Estimates, from a fitted model

Columns: ML-estimated bulk modulus [GPa]; ML-estimated T_m [kelvins]; ML-estimated ΔH_f [eV atom⁻¹]
Bi1 Ho2 S2 is 59 1797 -1.85
As9 Ce7 Cu6 is 76 1639 -1.13
La1 Rh1 is 79 1487 -0.71
Pd1 Rh3 is 244 1951 0.00
Ca5 Rh3 S12 is 67 1430 -1.37
Cl1 Cr1 O6 Sr2 is 49.6 1205 -2.35
Ba5 F19 Na1 Zn4 is 59 1136 -3.50
Sr₀.₁₄₅₈Mn₂.₂₈₄₂Fe₀.₄₇Ca₀.₁₂Al₁.₉₈Si₃O₁₂ is 178 1700 -2.95
Fe8 Hf3 Nb1 (No. 194) is 186 1965 -0.25
Ti₀.₉₄Zr₀.₀₆B₁.₉₇ is 249 3381 -1.09
Cd0.99Al1.998Cr0.002Zn0.01O4 is 193 2020 -2.86
F₂ is 4.01 78.0 -0.22
SrLi5Al2NCl10 is 31.5 781 -2.03
B2 Te5 (No. 185) is 20.9 795 0.03
Mn₂.₃₆Ni₀.₆₄O₄ is 163 1727 -1.88
Cd₀.₉₅Hg₀.₀₅Tl₂Se₄ (No. 82) is 29.1 812 -0.35
Bi1 Ti3 is 97 1634 -0.29
B4 Be2 Cs1 H17 is 13.3 550 -0.22
Ag6 Mo3 O20 Te4 is 45.0 867 -1.21
Ag3 Er1 Fe4 O12 is 183 1425 -1.44
Ba1 H4 O3 is 33.0 771 -1.64
Ge2 In1 Li1 O6 is 103 1658 -2.04
Cd3Ga2Ge6O18 is 128 1514 -1.88
Ba1 Co2 O4 is 98 1755 -1.87
Si(Ga3S4)2 is 43.8 1268 -0.95
Ca3 Ni1 S9 Sb2 is 43.9 1126 -1.11
Al1 C1 Ta1 Ti1 (No. 194) is 187 2505 -0.68
SrNi2O2 is 86 1618 -1.58
Be22 Mo1 is 140 1822 -0.08
potassium tetrachloroplumbate(II) (K₂PbCl₄) is 16.3 763 -1.78
SrNi₀.₁Fe₁.₉As₂ is 65 1514 -0.62
Al1 Ca1 Ce1 Li1 O5 is 112 1740 -3.31